Estimates, from a fitted model

Each compound, then its ML-estimated characteristic Debye temperature [K]
BaNi4As12 315
V3NiSe6 255
Cs2MgTl2Cl6 149
FeGeTe3 178
Hf3SiC2 461
NdAlCu 275
Mn3Si0.24P0.76 448
K3H2OS 259